Surrogate-model predictions

- Immm Rb2PtS2(001) on Pnma Sb2Se3(101): ML-predicted r2SCAN+rVV10 work of separation 0.33 J/m²
- P213 PdGa(110) on Pm-3m YPd3(111): ML-predicted r2SCAN+rVV10 work of separation 2.93 J/m²